Estimates for ideal, clean interfaces

At the estimated r²SCAN+rVV10 level, Pnma SrSnO₃(010) deposited on P4/nmm NdOCl(001) shows a work of separation (WoS) of 0.7 J m⁻².

According to estimated r²SCAN+rVV10, Im3̄m K(111) deposited on P3̄m1 TiSe₂(0001) has a work of separation (WoS) of 1.2 J m⁻².